Estimates, from a fitted model

For each compound: ML-estimated thermal conductivity [W/(m K)]; ML-estimated incompressibility [GPa]
Hf0.96Gd0.04O1.926 (space group #225) 5.2 213
Sm5ClO7 2.36 120
Nb2FeS6 6.3 49.7
BaSi(PO4)2 3.42 79
NiBi2O4 2.00 66
Ca1.008Mg0.984Fe0.005Mn0.003C2O5.4S0.6 4.18 81
Bi2Se0.45O2.55 1.05 53
Ba0.25Sr0.75F2 3.47 65
SrPtO3 5.4 152
CuFPbBiSe3 0.50 41.9
Ag0.02Na0.98F 10.0 47.2
Mg3Bi1.06N0.97O0.045Cl0.005 3.30 79
NaFe2BS4 2.61 49.6
MnZn4CdSe4O3 1.93 69
LaTa0.4V0.6Te 1.91 61
TaO2I 3.30 69
CrLiSe2 1.75 52
Rb0.15InCu0.6Ag0.2Te2 1.12 31.4
Cs10Co3Cl16 0.69 15.3
OCoAs 10.6 171
Na0.6532K0.0568SrO2 1.87 65
Ba4ZrAs4 (space group #218) 0.95 36.3
W0.84Ir0.16Se2 5.9 59
Ca0.9Sr0.1F2 5.2 81